# Learned estimates of DFT results for materials that may not exist (not calculations)

ML-r2SCAN+rVV10 run on La3AlTe (P63/m) finished: DOS at the Fermi level (SOC included) = 0.71 per eV per atom
ML-r²SCAN run on orthorhombic Pd3Ni3Zr2 (Pmmm, orthorhombic) finished: DOS at the Fermi level (SOC included) = 0.193 per eV per atom
ML-r²SCAN run on tetragonal Al15UMg3Hf (P4/mmm, tetragonal) finished: DOS at the Fermi level (SOC included) = 0.429 per eV per atom
ML-r²SCAN run on monoclinic Rh10InZn2Al3 (Cm, monoclinic) finished: DOS at the Fermi level (SOC included) = 0.596 per eV per atom
ML-r²SCAN run on Ti2Rh2PdPtAl2 (P-4m2) finished: DOS at the Fermi level (SOC included) = 0.74 per eV per atom
ML-r²SCAN run on monoclinic Zn2In2Au3 (C2/m, monoclinic) finished: DOS at the Fermi level (SOC included) = 0.312 per eV per atom
ML-r²SCAN run on hexagonal AuSn2Fe3 (P6/mmm, hexagonal) finished: DOS at the Fermi level (SOC included) = 0.476 per eV per atom
ML-r²SCAN run on orthorhombic Ti6Si4Te6AuS (Pca21, orthorhombic) finished: DOS at the Fermi level (SOC included) = 0.352 per eV per atom
ML-r²SCAN run on triclinic PbCu5Pd4 (P-1, triclinic) finished: DOS at the Fermi level (SOC included) = 0.297 per eV per atom
ML-r²SCAN run on trigonal PtCu7As2 (P-3m1, trigonal) finished: DOS at the Fermi level (SOC included) = 0.289 per eV per atom
ML-r²SCAN run on rhombohedral Cu4GeIrAu11 (R-3m, rhombohedral) finished: DOS at the Fermi level (SOC included) = 0.340 per eV per atom
ML-r²SCAN run on Ag5Bi (C2/m) finished: DOS at the Fermi level (SOC included) = 0.277 per eV per atom
ML-r²SCAN run on orthorhombic Ir3LaSi2 (Imma, orthorhombic) finished: DOS at the Fermi level (SOC included) = 0.201 per eV per atom
ML-r²SCAN run on trigonal WPt15NiZnSc2 (P3m1, trigonal) finished: DOS at the Fermi level (SOC included) = 0.68 per eV per atom
ML-r²SCAN run on cubic AuPdTi6 (Pm-3, cubic) finished: DOS at the Fermi level (SOC included) = 0.84 per eV per atom
ML-r²SCAN run on orthorhombic Mg16Fe3Hf4 (Cccm, orthorhombic) finished: DOS at the Fermi level (SOC included) = 0.527 per eV per atom